Estimates, from a fitted model

# ML-estimated band gap [electronvolts]; ML-estimated thermal conductivity [W/(m K)]; ML-estimated melting point [K]
Ga0.625Cu0.61Sn0.2888Ge0.0963S2 = 1.8 1.9 1159
ZnCu2Si0.3Bi0.7Te4 = 0.70 1.3 978
SrH4I2O8 = 4.2 1.0 761
Sn0.1TeP0.9 = 0.9 1.2 707
Ta12O29 = 4.2 5.1 2087
FeSe0.25S0.75 = 0.8 4.1 1341
RbYCdTe3 = 1.8 0.8 1287
Cs4Sb2PdCl12 = 1.8 0.42 749
PdSeO (space group No. 61) = 0.9 12 1000
lithium trititanate = 3.6 3.6 1599
silver hydride = 2.0 3.5 696
Ga0.6In5.4S7 = 1.5 1.2 1071
Al0.62Ga0.38AgSe2 = 2.3 0.58 1166
Rb2SnI4.3Cl1.7 = 1.6 0.43 675
NdI3O12 = 3.4 2.0 788
KBr0.95I0.05 = 6.9 2.6 977
Er0.5Sm0.5MnO3 = 1.2 2.3 2068
SeI2 = 1.5 0.8 409
Mn4As2Br3 (space group No. 205) = 2.3 1.6 1053
KCu2BBr1.9Cl0.1O3 (space group No. 155) = 2.9 2.0 991
GeO0.2S0.8 = 1.7 1.4 835
ZnSe0.48O0.52 = 2.3 5.9 1622
As5O7F = 4.1 1.8 631
SeS0.95Te0.05 = 2.0 1.4 410